Machine-learning estimates for materials that may not exist (not first-principles results):

At the ML-r2SCAN meta-GGA level, the actinium telluride Ac2Te3 (space group #62) shows an electronic permittivity by r2SCAN of 9.

At the ML-HSE06 hybrid DFT level, LiMnP3O9 (space group P212121) shows an electronic permittivity of 2.5.

At the ML-HSE06 hybrid DFT level, Zn3InAlTe6 (space group R3) shows an electronic permittivity of 7.5.

At the ML-HSE06 hybrid DFT level, the sodium strontium oxide Na4Sr2O5 (space group #70) shows an electronic permittivity of 2.9.

At the ML-HSE06 hybrid DFT level, La3HfCu3SnO10 (space group P21) shows an electronic permittivity of 4.4.

According to ML-r2SCAN meta-GGA, C7H10O5 (space group #4) has an electronic permittivity by r2SCAN of 2.4.

At the ML-r2SCAN meta-GGA level, Sr2AlSbO6 (space group #62) shows an electronic permittivity of 3.7.

At the ML-r2SCAN and r2SCAN+rVV10 level, Mg15BAsS15 (space group #160) shows an electronic permittivity of 4.1.

At the ML-r2SCANh level, Ag2GaBO4 (space group P-1) shows an electronic permittivity of 4.1.

At the ML-r2SCAN meta-GGA level, ordered Cd1.5Zn3.5I8 (space group #6) shows an electronic permittivity by r2SCAN of 4.5.

At the ML-r2SCANh level, the silver gold sulfide AgAuS2 (space group #166) shows an electronic permittivity of 11.

At the ML-HSE06 hybrid DFT level, PbSe2O5 (space group #14) shows an electronic permittivity of 3.8.

According to ML-HSEsol, Sr2Li9PW6N18 (space group #36) has an electronic permittivity of 5.1.

At the ML-HSE06 hybrid DFT level, the rubidium silver rhodium chloride Rb2AgRhCl6 (space group #225) shows an electronic permittivity of 3.7.

According to ML-HSE06 hybrid DFT, the scandium molybdenum oxide ScMoO3 (space group #161) has an electronic permittivity of 5.2.

At the ML-r2SCAN meta-GGA level, Na6Mg3Sc2Ag2F20 (space group R-3m) shows an electronic permittivity of 2.1.

According to ML-r2SCAN and HSE06, SrCu(CO3)F2 (space group #57) has an electronic permittivity of 2.8.

At the ML-r2SCAN meta-GGA level, the rubidium copper silver phosphide Rb4CuAgP2 (space group #12) shows an electronic permittivity by r2SCAN of 5.8.

At the ML-r2SCAN meta-GGA level, the cadmium nickel fluoride CdNiF6 (space group #225) shows an electronic permittivity by r2SCAN of 3.1.

At the ML-r2SCAN+U and HSE06 level, CaLaAlCrO6 (space group #7) shows an electronic permittivity of 4.9.

At the ML-r2SCAN and HSE06 level, the thallium ruthenium fluoride TlRuF6 (space group #166) shows an electronic permittivity of 2.8.

According to ML-HSE06 hybrid DFT, Pb2MnSiO6 (space group #225) has an electronic permittivity of 6.6.

At the ML-HSE06 hybrid DFT level, the yttrium magnesium phosphide YMg3P3 (space group #194) shows an electronic permittivity of 7.8.

At the ML-r2SCAN meta-GGA level, the sodium dysprosium tungsten oxide NaDyW2O8 (space group #13) shows an electronic permittivity by r2SCAN of 3.9.